Values estimated by a neural network for real and hypothetical materials:

bilayer RuSe2Br2 (group 12) by ML-r²SCAN+rVV10 (remark: this method failed a lab check) => work of separation 0.26 J/m²
bilayer BiNi2Se3 by ML-r²SCAN+rVV10 (remark: this method failed a lab check) => work of separation 0.49 J/m²
bilayer TaSnTe4 by ML-r²SCAN+rVV10 (remark: this method failed a lab check) => work of separation 0.34 J/m²
bilayer FeBr3 by ML-r²SCAN+rVV10 (remark: this method failed a lab check) => work of separation 0.20 J/m²
bilayer InSe by ML-r²SCAN+rVV10 (remark: this method failed a lab check) => work of separation 0.24 J/m²
bilayer ReSeS by ML-r²SCAN+rVV10 (remark: this method failed a lab check) => work of separation 0.33 J/m²
bilayer AlO(OH) by ML-r²SCAN+rVV10 (remark: this method failed a lab check) => work of separation 0.93 J/m²
bilayer Ac2Te5 (group 15) by ML-r²SCAN+rVV10 (remark: this method failed a lab check) => work of separation 0.35 J/m²
bilayer Sn2CSe2 by ML-r²SCAN+rVV10 (remark: this method failed a lab check) => work of separation 0.32 J/m²
bilayer Nb2SiTe4 by ML-r²SCAN+rVV10 (remark: this method failed a lab check) => work of separation 0.33 J/m²
bilayer Ag2CaS2O6(H2O)2 by ML-r²SCAN+rVV10 (remark: this method failed a lab check) => work of separation 0.46 J/m²
bilayer LuBr(OH)2 by ML-r²SCAN+rVV10 (remark: this method failed a lab check) => work of separation 0.75 J/m²
bilayer ZrNI by ML-r²SCAN+rVV10 (remark: this method failed a lab check) => work of separation 0.26 J/m²
bilayer CoTe by ML-r²SCAN+rVV10 (remark: this method failed a lab check) => work of separation 0.37 J/m²
bilayer NiTe3 (group 151) by ML-r²SCAN+rVV10 (remark: this method failed a lab check) => work of separation 0.53 J/m²
bilayer Zr2TeO2 by ML-r²SCAN+rVV10 (remark: this method failed a lab check) => work of separation 0.39 J/m²
bilayer PaTe2I2 by ML-r²SCAN+rVV10 (remark: this method failed a lab check) => work of separation 0.23 J/m²
bilayer TaNi2S2 by ML-r²SCAN+rVV10 (remark: this method failed a lab check) => work of separation 0.38 J/m²
bilayer TaSI2 by ML-r²SCAN+rVV10 (remark: this method failed a lab check) => work of separation 0.25 J/m²
bilayer TaCoTe3 by ML-r²SCAN+rVV10 (remark: this method failed a lab check) => work of separation 0.34 J/m²
bilayer Cr3Te4 by ML-r²SCAN+rVV10 (remark: this method failed a lab check) => work of separation 0.39 J/m²
bilayer Cr2Te2O7F2 by ML-r²SCAN+rVV10 (remark: this method failed a lab check) => work of separation 0.66 J/m²
bilayer AgBiSb2Se6 (space group 148) by ML-r²SCAN+rVV10 (remark: this method failed a lab check) => work of separation 0.34 J/m²
bilayer CuTe2Cl by ML-r²SCAN+rVV10 (remark: this method failed a lab check) => work of separation 0.33 J/m²